Estimated by a model fitted to DFT

{"formula": "AlN (aluminium nitride)", "case": "C replacing Al adjacent to Sc replacing Al", "xc": "ML-HSE06", "complex binding energy ((C_Al-Sc_Al)⁺² from C_Al⁺² + Sc_Al⁰, positive = bound) [eV]": 0.47}
{"formula": "zinc-blende GaAs", "sg": "F-43m", "case": "Cu on Ga's site next to W on Ga's site", "xc": "ML-estimated HSE06", "complex binding energy (EF = Ev + Eg/2, positive = bound) [eV]": 0.81}